Surrogate-model predictions

compound, space group, system, method, remark, result
α-quartz SiO2, -, substitutional N on the O sublattice next to a V_Si vacancy, ML-predicted HSE06, shallow levels aren't counted, charge transition level (0/-1) below the conduction band minimum 4.01 eV
w-AlN, -, Ga_Al-Sn_Al pair, estimated HSE06, -, binding energy (positive if they attract) (Ga_Al(0) + Sn_Al(-1) → Ga_Al–Sn_Al(-1)) 0.06 eV
wurtzite GaN, -, nearest-neighbor pair of Y substituting for Ga and Mo replacing a Ga atom, estimated HSE06, -, reaction energy gain for Mo_Ga(+1) + Y_Ga(0) → Mo_Ga–Y_Ga(+1) 0.18 eV
"crystalline InGaZnO4, with Ga and Zn ordered in rows", -, Si on the O sublattice next to Al substituting for Zn, ML-estimated HSE06, shallow levels aren't counted, "+5/+3 level, VBM-referenced 1.11 eV"
SiC, -, "La_Si + V_Si complex [-2], 4H", surrogate HSE06, -, migration barrier 3.95 eV
α-Al2O3, -, Se occupying one O site and one N atom in an interstitial position side by side, surrogate HSE06, -, pair binding energy at total charge 0 0.14 eV
monoclinic HfO2, P21/c, nearest-neighbour pair of the Cr_i defect and an extra Na atom between lattice sites, ML-HSE06, shallow levels aren't counted, ε(+3/+2) above the valence band maximum 2.64 eV
Sc2O3, Ia-3, "Co migration by the interstitial mechanism, bixbyite, charge +1", surrogate r2SCAN, -, rate-limiting migration barrier 1.34 eV
SnO2, -, "Te on O moving with a neighbouring V_O, q = 0, rutile", ML-predicted r2SCAN, -, energy barrier for diffusion (excluding formation) 3.24 eV
zinc-blende InP, -, Sn_In-Na_i pair, estimated HSE06, -, binding energy for Sn_In(+1) + Na_i(+1) + 2 e⁻ → Sn_In–Na_i(0) -0.27 eV
SiGe, F-43m, "Co migration by the interstitial mechanism, ordered zinc-blende, charge +1", surrogate r2SCAN, -, migration barrier 0.56 eV
silicon, -, H_i-K_i complex, estimated HSE06, shallow levels aren't counted, energy of the +2/0 transition below the conduction band bottom 0.95 eV